compound, functional, specific interfacial energy [J m⁻²]
Nb3Ga2 on Ga2AsSb(110), ML-r2SCAN, 1.05
"Si (001)/SrVO3 interface, with Ge segregated at the interface", ML-r2SCAN, -1.23
MgEr on AlAs(110), ML-r2SCAN, -1.06
InP (110)/VGe2 interface, ML-r2SCAN, 1.07
BAs (001)/Nb5Si3 interface, ML-r2SCAN, 1.39
VNi3 on H-terminated diamond(001), ML-r2SCAN, 2.64
"Si (111)/MoNi4 interface, with Ge segregated at the interface", ML-r2SCAN, -0.62
AlGaN2 (10-10)/FePt interface, ML-r2SCAN, 2.51
YIn3 on Si(111), ML-r2SCAN, 0.57
F-terminated diamond (001)/Nb3Pt interface, ML-r2SCAN, -1.43
C49-TiSi2 on AlP(110), ML-r2SCAN, 1.20
"Si (111)/NbRh interface, with P segregated at the interface", ML-r2SCAN, -0.54
AlGaN2 (000-1)/VGe2 interface, ML-r2SCAN, 2.01
PtGe2 on AlN(0001), ML-r2SCAN, 1.79
ZnSe (110)/YGe interface, ML-r2SCAN, -1.22
4H-SiC (000-1)/TiGa3 interface, ML-r2SCAN, 1.49
GaP (001)/NbCr2 interface, ML-r2SCAN, 0.41
InAs (110)/PtSn interface, ML-r2SCAN, 0.71
4H-SiC (0001)/RhSn2 interface, ML-r2SCAN, 1.48
PdCu3 on H-terminated diamond(111), ML-r2SCAN, 0.38
CdSe (0001)/Au5Sn interface, ML-r2SCAN, 0.23
BeTe (110)/CuSe2 interface, ML-r2SCAN, 0.27
AlGaSb2 (110)/TiCu2Al interface, ML-r2SCAN, 0.96
YRh2 on c-BN(001), ML-r2SCAN, 3.35
GaSb (001)/HfIr3 interface, ML-r2SCAN, 0.87
α-Ga2O3 (0001)/Ir2Si interface, ML-r2SCAN, 0.90
Si (111)/ZrC interface, ML-r2SCAN, 0.77
InAlAs2 (001)/Ti2Ga3 interface, ML-r2SCAN, 0.67
ZrRh3 on AlGaN2(0001), ML-r2SCAN, 1.33
GaN (0001)/PdCu3 interface, ML-r2SCAN, 1.45
PtSn2 on GaAs(110), ML-r2SCAN, 0.82
Si (001)/Y2Au interface, ML-r2SCAN, -0.32